Surrogate-model predictions

## niobium tetratelluride (110) grown on LiPd(10-10)
ML-predicted r2SCAN+rVV10 results
work of separation: 1.58 J/m²

## Pnma Mg2SiO4(100) on P-3m1 La2O3(01-11)
ML-predicted r2SCAN+rVV10 results
work of separation: 1.18 J/m²

## FeAl<sub>3</sub>Si<sub>2</sub>(100) grown on barium hydride chloride (001)
ML-predicted r2SCAN+rVV10 results
remark: this method failed a lab check: work of separation
work of separation: 0.33 J/m²

## Mo<sub>5</sub>Ge<sub>3</sub>(110) grown on osmium(10-11)
ML-predicted r2SCAN+rVV10 results
work of separation: 5.56 J/m²

## Sr-ended strontium stannate (010) covered by vanadium(110)
ML-predicted r2SCAN+rVV10 results
remark: this method failed a lab check: a work of adhesion's change between two substrates
work of separation: 1.56 J/m²

## magnesium aluminate (110) grown on RbDyO<sub>2</sub>(10-11)
ML-predicted r2SCAN+rVV10 results
work of separation: 1.41 J/m²

## P-3m1 HfTe2(0001) on Imma Ca3GeO(011)
ML-predicted r2SCAN+rVV10 results
remark: this method failed a lab check: work of separation
work of separation: 0.8 J/m²

## C54-type titanium disilicide (111) covered by beryllium(0001)
ML-predicted r2SCAN+rVV10 results
remark: this method has passed no lab check, and failed one on pairs that react
work of separation: 1.94 J/m²